However they are worded, all statements below give machine-learned estimates of the named method's results, not calculations or measurements. Some random noise has been added.

With exchange and correlation described by ML-predicted r2SCAN meta-GGA, the interface segregation energy for a single O interstitial at the boundary between Si(100) and a film of IrSn (remark: an idealized interface) is about -0.5 eV.
Result for the Pt7Cu (relaxed from COD 9017665)/Si(110) heterointerface hosting Sb substituting for Si (remark: an idealized interface), ML-predicted r2SCAN meta-GGA level, best-site segregation energy: -0.9 eV.
For interstitial Hf where Hf5Ge3 (Mn5Si3 type) meets Ge(111) (remark: an idealized interface), ML-predicted r2SCAN meta-GGA gives the best-site segregation energy (interface minus semiconductor interior) as -3.1 eV.
ML-predicted r2SCAN meta-GGA | a single Pt interstitial located at the Si(111)/ZrC boundary (remark: an idealized interface) | dopant segregation energy (positive if the dopant prefers the semiconductor interior to every interface site) | -1.4 eV
For BaSi on Si(100) with the In_Si substitutional defect at the interface (remark: an idealized interface), we find the ML-predicted r2SCAN meta-GGA segregation energy (energy change on moving the dopant from inside the semiconductor to its most stable interface site) to be about -1.9 eV.
This section concerns the N_i defect at the junction of AlO1.29N0.14 and Si(100) (remark: an idealized interface; a learned potential made the glass), whose dopant segregation energy (best interface site relative to the semiconductor interior, negative if the interface is preferred) in ML-predicted r2SCAN meta-GGA is -1.70 eV.
If you need the segregation energy (dopant energy at the best interface site minus that inside the semiconductor) for the Zn_Si substitutional defect in the interfacial region of PtGe/Si(100) (remark: an idealized interface), ML-predicted r2SCAN meta-GGA gives about -1.8 eV.
The predicted segregation energy (minimum dopant energy over interface sites minus its energy within the semiconductor) for a substitutional P atom at the interface of Al0.5Ca0.5O0.91N0.23 on Si3Ge(001) (remark: an idealized interface; a learned potential made the glass), using ML-predicted r2SCAN meta-GGA, is about -0.5 eV.
As for substitutional Al on the Ge site placed at the CoSi2 (fluorite type)-on-Ge(110) interface (remark: an idealized interface), the energy of segregation (dopant at the optimal interface site minus dopant in the semiconductor) with ML-predicted r2SCAN meta-GGA comes out at -1.0 eV.
As for an extra C atom between lattice sites at the interface that Si(100) forms with NbCr2 (remark: an idealized interface), the interfacial dopant segregation energy with ML-predicted r2SCAN meta-GGA comes out at -2.01 eV.
Note on Be on the Ge sublattice placed at the YSn3-on-Ge(100) interface (remark: an idealized interface): bulk-to-interface transfer energy (dopant energy at the best interface site minus that in the semiconductor) with ML-predicted r2SCAN meta-GGA is -0.9 eV.
Modelling substitutional In in the interfacial region of NbNi3/Si(111) (remark: an idealized interface) with ML-predicted r2SCAN meta-GGA, one finds that the minimum segregation energy (interface minus semiconductor interior, at the most favourable site) is about -1.3 eV.
In the ML-predicted r2SCAN meta-GGA description of one Mo atom in an interstitial position at the junction of Be and Ge(111) (remark: an idealized interface), the segregation energy per atom (most stable interface position minus a position inside the semiconductor) is about -1.32 eV.
Within ML-predicted r2SCAN meta-GGA, the solute segregation energy (energy with the dopant at its preferred interface site less that with it in the semiconductor) for the W interstitial at the plane of contact between Ca5Ge3 (relaxed from COD 1525750) and SiGe(100) (remark: an idealized interface) comes to -0.9 eV.
